According to ML-r²SCAN+rVV10, from the Fermi surface, Rh4Bi4Co2Am2S15 (space group No. 2) has an average plasma frequency of 0.77 eV.